Estimates only: a machine-learned model predicted what each named method would give, and no value below is a calculation or measurement. Some random noise has been added.

With exchange and correlation described by surrogate hybrid DFT (HSE06), the association energy for neutral pair from neutral constituents (isolated defects minus complex) for Ta on W's site next to interstitial F in 2H-WSe2 (P63/mmc) is 0.6 eV.
In the surrogate DFT (r2SCAN) description of Ag(111) in contact with rock salt-type TaN(001) across an interface containing oxygen at 0.81 monolayer coverage (remark: not checked against measurements), the work of separation (relaxed, with the impurity staying on whichever surface gives the lower energy) is 0.06 J/m2.
Note on the interface between K(110) and GaN(10-10) containing 5.7 atoms of zirconium per square nanometre (remark: this method failed its lab check): relaxed separation work (lower of the values for leaving the impurity on the film or on the substrate) with surrogate r2SCAN+rVV10 is 0.7 J/m2.
In surrogate hybrid DFT (HSE06), the binding energy (neutral defects, > 0 is attractive) associated with a C_Si-Ru_i pair in diamond cubic elemental silicon (Fd-3m) is 0.7 eV.
